According to ML-r2SCAN, Hf2Al3Co2 [C2/m] has a SOC-corrected cohesive energy of 5.04 eV atom⁻¹. According to ML-r2SCAN, ordered Hf1.5Ti0.5SbBi [P2] has a SOC-corrected cohesive energy of 4.31 eV atom⁻¹. At the ML-r²SCAN+rVV10 level, RbH2SI [Pmma] shows a SOC-corrected cohesive energy of 2.72 eV atom⁻¹. At the ML-r2SCAN level, BaSbF5 [Cc] shows a SOC-corrected cohesive energy of 4.51 eV atom⁻¹. At the ML-r²SCAN+rVV10 level, Al(NH3)2I3 [C2/m] shows a SOC-corrected cohesive energy of 3.17 eV atom⁻¹. At the ML-r2SCAN level, Mg2Pd4InSb [Immm] shows a SOC-corrected cohesive energy of 3.72 eV atom⁻¹. At the ML-r2SCAN level, ZrTa2AgC [P4/mmm] shows a SOC-corrected cohesive energy of 6.46 eV atom⁻¹. At the ML-r2SCAN level, SnP2Se4 [Pnma] shows a SOC-corrected cohesive energy of 2.95 eV atom⁻¹. At the ML-r2SCAN level, Ti11Si8N3 [P-1] shows a SOC-corrected cohesive energy of 5.75 eV atom⁻¹. At the ML-r2SCAN level, Nb3Pt4Al8 [Pmn21] shows a SOC-corrected cohesive energy of 5.40 eV atom⁻¹. According to ML-r²SCAN+rVV10, C18H24N2O4 [P-1] has a SOC-corrected cohesive energy of 4.76 eV atom⁻¹. At the ML-r²SCAN+rVV10 level, SrTeS3 [Pna21] shows a SOC-corrected cohesive energy of 3.68 eV atom⁻¹. According to ML-r2SCAN, Pt2AlSn [Pmmn] has a SOC-corrected cohesive energy of 4.96 eV atom⁻¹. At the ML-r2SCAN level, BaBi2F11 [Ibam] shows a SOC-corrected cohesive energy of 3.53 eV atom⁻¹. According to ML-r2SCAN, KNpF4 [Cmmm] has a SOC-corrected cohesive energy of 5.12 eV atom⁻¹. According to ML-r2SCAN, Ba3Ta3In2Sn4Pd3 [P4/nmm] has a SOC-corrected cohesive energy of 4.28 eV atom⁻¹.